These calculated values have been blurred a little, so none is exact

approximate hybrid DFT (HSE06) predicts that a complex of carbon substituting for nitrogen and boron substituting for silicon (C_N–B_Si) in sinoite (disilicon dinitride oxide) (remark: B_Si–C_N can rearrange into a lower defect) has a (-/2-) charge transition level above the VBM of 4.34 eV.